Surrogate-model predictions

crystal; theory; ideal work of separation (W_sep) [J/m^2]
BaMoO3 (100) (Pm-3m)/Rh2P (100) (Fm-3m) stack; estimated r2SCAN+rVV10; 3.68